Machine-learning estimates, not calculations

compound	theory	remark	work of separation W_sep [J/m²]
TiSi2(001) [Fddd]/cubic SrCl2(111)	estimated r2SCAN+rVV10	this method failed a lab check: work of separation	0.88
orthorhombic Pd3S(111)/hexagonal Ti(0001)	estimated r2SCAN+rVV10	-	4.78
hexagonal Dy(10-10)/tetragonal Ir3Si(101)	estimated r2SCAN+rVV10	-	4.45
Cmcm HfGe2(010) on Pm-3m Sc3InN(110)	estimated r2SCAN+rVV10	-	2.32